# Learned estimates of DFT results for possibly hypothetical materials (not first-principles results)

- cubic InSb(110)/cubic InSb(100) heterostructure: ML-r2SCAN+rVV10 with HSE06 band edges VBM of the film relative to the substrate 0.00 eV
- orthorhombic AlGaN2(100) [wurtzite (11-20)]/tetragonal Pb2ZrTiO6(110) [perovskite (100)] heterostructure, fit 2: ML-r2SCAN+rVV10 with HSE06 band edges VBM of the film relative to the substrate 0.57 eV
- tetragonal InGaSb2(100) [zincblende (110)]/tetragonal SrTiN2(001) heterostructure: ML-r2SCAN+rVV10 with HSE06 band edges VBM of the film relative to the substrate 0.50 eV
- cubic AlAs(110)/orthorhombic Ag3PS4(100) heterostructure: ML-r2SCAN+rVV10 with HSE06 band edges VBM of the film relative to the substrate 0.85 eV
- P2/c GdTaO4(010) on Fd-3m Si(110), fit 3: ML-r2SCAN+rVV10 with HSE06 band edges (remark: 4f levels left out) VBM of the film relative to the substrate -4.23 eV
- rock-salt MgO(100)/tetragonal CuInS2(110) heterostructure: ML-r2SCAN+rVV10 with HSE06 band edges VBM of the film relative to the substrate -1.59 eV
- I4/mmm Na2HgO2(001) on Cmc21 SrBi2Ta2O9(100): ML-r2SCAN+rVV10 with HSE06 band edges VBM of the film relative to the substrate 1.42 eV
- hexagonal CuI(11-20)/tetragonal Dy2O2Te(103) heterostructure, fit 2: ML-r2SCAN+rVV10 with HSE06 band edges (remark: 4f levels left out) VBM of the film relative to the substrate -0.15 eV
- tetragonal MgF2(100)/tetragonal RbN3(001) heterostructure: ML-r2SCAN+rVV10 with HSE06 band edges VBM of the film relative to the substrate -4.12 eV
- SiO2(001) [P41212]/trigonal MgI2(0001) heterostructure: ML-r2SCAN+rVV10 with HSE06 band edges VBM of the film relative to the substrate -2.46 eV
- P63/mmc MoSe2(0001) on P21/c La2SiO5(010): ML-r2SCAN+rVV10 with HSE06 band edges VBM of the film relative to the substrate 1.60 eV
- orthorhombic LaFeO3(100)/trigonal Si3N4(10-10) heterostructure: ML-r2SCAN+rVV10 with HSE06 band edges VBM of the film relative to the substrate -1.31 eV
- R-3 MgPSe3(0001) on P63/mmc SrIn2P2(0001): ML-r2SCAN+rVV10 with HSE06 band edges VBM of the film relative to the substrate -1.82 eV
- P21/c LaVO4(011) on Fddd SrN6(001): ML-r2SCAN+rVV10 with HSE06 band edges VBM of the film relative to the substrate -1.09 eV
- fluorite ThO2(110)/rhombohedral RbLaO2(10-14) heterostructure: ML-r2SCAN+rVV10 with HSE06 band edges VBM of the film relative to the substrate -0.32 eV
- Pnma SrCaGe(001) on Fm-3m SrTe(100): ML-r2SCAN+rVV10 with HSE06 band edges VBM of the film relative to the substrate 1.79 eV
- rhombohedral B6As(0001)/chalcopyrite CuAlTe2(103) heterostructure: ML-r2SCAN+rVV10 with HSE06 band edges VBM of the film relative to the substrate -1.34 eV
- β-K2SO4(100)/cubic AlAs(110) heterostructure: ML-r2SCAN+rVV10 with HSE06 band edges VBM of the film relative to the substrate -2.38 eV
- P21 Te2O5(001) on P63mc CdS(11-20): ML-r2SCAN+rVV10 with HSE06 band edges VBM of the film relative to the substrate -1.71 eV
- perovskite LaRhO3(001)/hexagonal MoTe2(0001) heterostructure, fit 2: ML-r2SCAN+rVV10 with HSE06 band edges VBM of the film relative to the substrate -0.38 eV
- orthorhombic BeSiN2(100)/monoclinic CaGa4O7(100) heterostructure: ML-r2SCAN+rVV10 with HSE06 band edges VBM of the film relative to the substrate 0.74 eV
- tetragonal ZnSiAs2(100)/tetragonal SnO2(101) heterostructure: ML-r2SCAN+rVV10 with HSE06 band edges VBM of the film relative to the substrate 2.79 eV
- cubic CaS(100)/tetragonal BaSrTi2O6(100) [perovskite (110)] heterostructure, fit 3: ML-r2SCAN+rVV10 with HSE06 band edges VBM of the film relative to the substrate 1.69 eV
- P31c Si3N4(10-10) on Fm-3m SrO(100): ML-r2SCAN+rVV10 with HSE06 band edges VBM of the film relative to the substrate 0.78 eV
- R-3m CaCN2(01-12) on Cm AlGa3N4(010) [wurtzite (11-20)]: ML-r2SCAN+rVV10 with HSE06 band edges VBM of the film relative to the substrate -0.15 eV
- F-43m InSb(110) on Ia-3 In2O3(110): ML-r2SCAN+rVV10 with HSE06 band edges VBM of the film relative to the substrate 2.69 eV
- tetragonal AlInAs2(001) [zincblende (100)]/cubic SrTiO3(100) heterostructure: ML-r2SCAN+rVV10 with HSE06 band edges VBM of the film relative to the substrate 2.31 eV
- cubic MnS(100)/orthorhombic YAlO3(110) heterostructure: ML-r2SCAN+rVV10 with HSE06 band edges VBM of the film relative to the substrate 3.20 eV
- monoclinic Lu2WO6(101)/perovskite CaSnO3(010) heterostructure: ML-r2SCAN+rVV10 with HSE06 band edges VBM of the film relative to the substrate -0.22 eV
- half-Heusler HoAuSn(100)/cubic SrTiO3(100) heterostructure: ML-r2SCAN+rVV10 with HSE06 band edges (remark: 4f levels left out) VBM of the film relative to the substrate 3.48 eV
- P-3m1 Ge2Sb2Te5(0001) on R-3c InBO3(10-14): ML-r2SCAN+rVV10 with HSE06 band edges VBM of the film relative to the substrate 3.22 eV
- orthorhombic TiP2S6(110)/cubic SrF2(110) heterostructure: ML-r2SCAN+rVV10 with HSE06 band edges VBM of the film relative to the substrate 2.19 eV